RbDyO2(10-14) (R-3m) with a KLaO2(0001) (R-3m) overlayer by ML-r²SCAN+rVV10 (remark: this method failed a lab check) -> work of separation 0.5 J/m²
triclinic K4CaP14 (P1), P-on-K antisite (PK) by ML-r²SCAN+rVV10 with HSE06 band edges (remark: further charges may be stable) -> transition level above valence band (0/-1) 1.9 eV
GdTaO4(001) (P2/c) deposited on Ta2O5(100) (C2/c) by ML-r²SCAN+rVV10 with HSE06 band edges (remark: 4f levels left out) -> valence offset (film less substrate) -0.2 eV
LaPtGe3 (I4mm) by ML-r2SCAN meta-GGA -> shear modulus 45 GPa
amorphous Al32Si31Mg19Sr18 oxide by ML-HSE06 hybrid DFT (remark: a learned potential made the glass) -> predicted gap with tail states 5.3 eV
Ir(001) on Sn-ended SrSnO3(010) (orthorhombic perovskite structure) by ML-r²SCAN+rVV10 with HSE06 band edges -> electron barrier 1.4 eV
CsNa2Sb (Pmmn), at 300 K by ML-r²SCAN+rVV10 -> isotopically pure lattice thermal conductivity 0.9 W/(m K)
tetragonal CuScSe2 (I-42d), H in an interstitial position (H_{i}) by an ML model of the study of a defect (r²SCAN, against HSE06's band edges) (remark: further charges may be stable) -> defect's formation energy in mid-gap, under the growth that favours it 1.7 eV